crystal; symmetry; method; remark; result
(001)-oriented In₃V surface; Imma, no. 74; ML-DFT-r2SCAN; -; surface energy 0.85 J/m²
(021)-oriented Ba₃O₆P surface; Cm, no. 8; ML-DFT-r2SCAN; -; surface energy 0.52 J/m²
(0001)-oriented UCs₂Cl₆ surface; P3̄m1, no. 164; ML-r2SCAN+U; -; ionization energy 5.43 eV
Ba6Sr7Pd2Au5; P4/mmm; ML-DFT-r2SCAN; -; plasma frequency 2.33 eV
Bi₂ZnCdLi₂; P4̄m2, no. 115; ML-DFT-HSE06; -; predicted band gap 0.00 eV
Y₂OBr₃; C2/m, no. 12; ML-r2SCAN+rVV10; without LO-TO splitting; highest zone-center phonon 467 cm⁻¹
crystalline ZrAlN2 on amorphous Al2O3 with 2 O/nm² between them; -; ML-DFT-r2SCAN; "a learned potential made the glass; this method failed a lab check"; effective work function 3.17 eV
a-W₄₂Ta₁₁Ni₂B₄₅; -; ML-DFT-r2SCAN; "a learned potential made the glass; the modulus is about 15% above a fully relaxed glass's"; Young's modulus 302 GPa